Approximate values: calculated results with some random noise added.

Here the segregation energy per defect for the S-decorated Σ9(114) GB of Cu (interstitial position 1) is given by approximate r2SCAN as about 0.01 eV.
We report the approximate r2SCAN segregation energy per defect for a Σ5(210) Cu GB with S_i at site 1 and S_Cu at the loose site as about -1.19 eV.
Next is a Σ5(310) grain boundary in Mo with S for its roomy atom, in a 3-fold cell, where approximate r2SCAN puts the segregation energy per defect at -1.41 eV.
We report the approximate r2SCAN segregation energy per defect for the Ru (11-23) grain boundary (structure 2) with S at interstitial site 1 as about -3.19 eV.
The predicted segregation energy per defect for a Σ7(123) grain boundary in Cu with S at interstitial site 3 and C substituted at the tight site in a 2-fold supercell, using approximate r²SCAN (Ansatz, on a learned potential's structure, mesh ang: 32), is -0.89 eV.
Entry for a (10-14) grain boundary in Ru with Cl in hole 2: approximate r2SCAN segregation energy per defect = about -2.9 eV.
For the segregation energy per defect of a Cu Σ11(113) GB with a vacancy at the compressed site (2× supercell), approximate r²SCAN (VASP, on a learned potential's structure, mesh ang: 40) yields about -0.13 eV.
Approximate r²SCAN (Ansatz) puts the segregation energy per defect for a Σ9(221) grain boundary in Co with P in hole 1 at about -0.5 eV.
